Pd (space group Fm-3m), dilute Pt solute
functional: ML-r2SCAN
enthalpy of solution from the pure element: -0.10 eV

TiAl2MgO6 (space group #14)
functional: ML-r2SCAN
heat of formation: -3.22 eV/atom

Sn3MgWO7 (space group I4mm)
functional: ML-r2SCAN+U
remark: without LO-TO splitting
ω_max(Γ): 814 cm⁻¹

ZrBa4O6 (space group #167), oxygen vacancy diffusion, ion charge: -2, path: the easiest
functional: ML-r2SCAN on a learned potential's paths
migration energy ΔE_m: 0.57 eV

InGaP2(001)/ZrVSi interface
functional: ML-r2SCAN
interfacial energy: -0.38 J/m^2

amorphous SiO2/HfO2 with a mixed-oxide dipole layer (75% Ba, 25% Po)
functional: ML-r2SCAN
remark: a learned potential made the glass; this method failed a lab check; the HfO2 is largely crystalline
ΔV_th: -1.342 V

Sb(0001) on WO3(001) (monoclinic tungsten trioxide structure)
functional: ML-r2SCAN+rVV10 with HSE06 band edges
n-type barrier height: 0.36 eV

a-Si24Te22Se54
functional: ML-r2SCAN+D3
remark: a learned potential made the glass
E_form: -0.23 eV/atom

ZnO(000-1)/BeCu interface
functional: ML-r2SCAN with HSE06 band edges
remark: this method failed a lab check
n-type barrier height: 0.16 eV

CrSbMoO7 (space group #2)
functional: ML-r2SCAN+U
valence-band hole effective mass: 15.5 mₑ

C-type Pr2O3(110)/tetragonal Mn3Ga(001) junction
functional: ML-r2SCAN+rVV10
remark: this method failed a lab check
work of interfacial separation: 1.60 J/m^2

Au2GeO3 (space group Cmc21)
functional: ML-r2SCAN
estimated E_gap: 0.35 eV

monolayer GaSe on RuAl(110)
functional: ML-r2SCAN+rVV10
unrelaxed work of separation W_sep: 1.09 J/m^2

a-Hf0.73Sr0.18B0.09O1.121N0.436
functional: ML-r2SCAN+rVV10
remark: a learned potential made the glass
E_form: -2.99 eV/atom

Al0.375Ga0.625N/In0.125Al0.4375Ga0.4375N interface (substrate: Al0.25Ga0.75N(0001))
functional: ML-HSE06 with spin–orbit coupling
remark: this method failed a lab check
conduction-band edge of In0.125Al0.4375Ga0.4375N above that of Al0.375Ga0.625N: -0.34 eV

Sr0.5Pb0.5ZrO3/AgTaO3 interface (substrate: SrZr0.75Sn0.25O3(001))
functional: an ML model of a dielectric-dependent hybrid with spin–orbit coupling
remark: this method failed a lab check
valence-band edge of Sr0.5Pb0.5ZrO3 above that of AgTaO3: 0.26 eV